Estimates, from a fitted model

Columns: ML-estimated ΔH_f [eV atom⁻¹]; ML-estimated melting point [K]; ML-estimated average atomic volume [Å³]
Si4Rh13 -0.54 1751 13.3
Nb<sub>5</sub>In<sub>3</sub> [#140] -0.07 1727 19.2
In3NdRe2 -0.17 1614 21
Nb<sub>5</sub>Si<sub>4</sub> -0.69 2488 15.5
SbF5 -2.3 374 15.1
La<sub>3</sub>O<sub>7</sub> -3.1 2120 14.5
NaLiF2 -3.1 1095 10.4
Eu4Tl2Pt4O15 -1.8 1590 13.3
KSiON -2.0 1511 13.8
Sn<sub>2</sub>CN<sub>4</sub> 0.06 1172 13.8
K<sub>2</sub>SrH<sub>4</sub> -0.41 899 20
AlBiBr4Se -1.0 623 32
Rb2GeF4 [P4/mmm] -2.7 732 20
PtMoGe -0.30 1512 15.1
CoRh<sub>2</sub>C [#194] -0.01 1484 11.2
Nb<sub>2</sub>Si<sub>2</sub>O -1.2 2093 14.0